ML estimates for real and hypothetical materials (not first-principles results)

Calculations on triclinic YPSe₃Te [P-1] (calculated at 300 K) with ML-r²SCAN+rVV10 yield an isotopically pure lattice thermal conductivity of 1.19 W/(m K).
With ML-r²SCAN+rVV10, we obtain for KAsS2 [Cc] a mean lattice thermal conductivity with one isotope of each element at 300 K by the Boltzmann equation in r2SCAN of 0.74 W/(m K).
Calculations on tetragonal Be₅STe₄ [I-4m2] (temperature: 300) with ML-r²SCAN+rVV10 yield a mean lattice thermal conductivity with one isotope of each element at 300 K by the Boltzmann equation in r2SCAN of 53 W/(m K).
With ML-r2SCAN, we obtain for orthorhombic ScAlN₂ [Pmc2₁] a mean lattice thermal conductivity with one isotope of each element at 300 K by the Boltzmann equation in r2SCAN of 52 W/(m K).
Calculations on orthorhombic AlCu₂WO₈ [Fddd] (calculated at 300 K) with ML-r2SCAN yield an isotopically pure lattice thermal conductivity of 7.9 W/(m K).
With ML-r2SCAN, we obtain for hexagonal BiAgO₂ [P6₃/mmc] (calculated at 300 K) an isotopically pure lattice thermal conductivity of 5.3 W/(m K).
Calculations on orthorhombic La₂Bi₂Ti₃O₁₂ [Aea2] with ML-r2SCAN yield a mean lattice thermal conductivity with one isotope of each element at 300 K by the Boltzmann equation in r2SCAN of 1.66 W/(m K).
With ML-r²SCAN+rVV10, we obtain for orthorhombic C₃₆H₄₂Cr [P222₁] (temperature: 300) a mean lattice thermal conductivity with one isotope of each element at 300 K by the Boltzmann equation in r2SCAN of 1.34 W/(m K).
Calculations on orthorhombic KBeAs [Pnma] (calculated at 300 K) with ML-r2SCAN yield an isotopically pure lattice thermal conductivity of 3.8 W/(m K).
With ML-r²SCAN+rVV10, we obtain for orthorhombic TlAuSe [Cmcm] a mean lattice thermal conductivity with one isotope of each element at 300 K by the Boltzmann equation in r2SCAN of 0.67 W/(m K).
With ML-r2SCAN, we obtain for orthorhombic Zn₂AsP [Pca2₁] (calculated at 300 K) an isotopically pure lattice thermal conductivity of 2.85 W/(m K).
With ML-r²SCAN+rVV10, we obtain for monoclinic SrZnS₂ [C2/c] (calculated at 300 K) an isotopically pure lattice thermal conductivity of 1.93 W/(m K).
With ML-r2SCAN, we obtain for monoclinic AgPbSbS₃ [P2₁/c] (temperature: 300) a mean lattice thermal conductivity with one isotope of each element at 300 K by the Boltzmann equation in r2SCAN of 0.60 W/(m K).
Calculations on hexagonal CaHgO₂ [P6₃/mmc] (calculated at 300 K) with ML-r2SCAN yield an isotopically pure lattice thermal conductivity of 15.9 W/(m K).
With ML-r²SCAN+U, we obtain for monoclinic Ba₂BeFe₃Mo₂Se₄O₁₈ [C2/m] (calculated at 300 K) an isotopically pure lattice thermal conductivity of 1.96 W/(m K).
With ML-r2SCAN, we obtain for monoclinic Cu₃NbO₄ [C2/c] (calculated at 300 K) an isotopically pure lattice thermal conductivity of 2.08 W/(m K).
With ML-r2SCAN, we obtain for monoclinic LuMoO₄ [P2₁/c] (temperature: 300) a mean lattice thermal conductivity with one isotope of each element at 300 K by the Boltzmann equation in r2SCAN of 4.3 W/(m K).
With ML-r2SCAN, we obtain for trigonal Na₃LaSb₂ [P-3m1] a mean lattice thermal conductivity with one isotope of each element at 300 K by the Boltzmann equation in r2SCAN of 1.56 W/(m K).
With ML-r2SCAN, we obtain for YHf2VO8 [I-42m] (temperature: 300) a mean lattice thermal conductivity with one isotope of each element at 300 K by the Boltzmann equation in r2SCAN of 2.82 W/(m K).
With ML-r2SCAN, we obtain for monoclinic SrNdCrTeO₄ [P2₁] (calculated at 300 K) an isotopically pure lattice thermal conductivity of 2.53 W/(m K).
Calculations on CdMnCr2O6 [R3] (at 300 K) with ML-r²SCAN+U yield an isotopically pure lattice thermal conductivity of 13.7 W/(m K).
With ML-r2SCAN, we obtain for monoclinic KInSi₂O₆ [C2/c] (calculated at 300 K) an isotopically pure lattice thermal conductivity of 5.9 W/(m K).
Calculations on orthorhombic BaMn₃S₄ [Cmc2₁] (temperature: 300) with ML-r²SCAN+D4 yield a mean lattice thermal conductivity with one isotope of each element at 300 K by the Boltzmann equation in r2SCAN of 1.67 W/(m K).
Calculations on K2Rb6AuIn11 [C2/m] (temperature: 300) with ML-r2SCAN yield a mean lattice thermal conductivity with one isotope of each element at 300 K by the Boltzmann equation in r2SCAN of 0.291 W/(m K).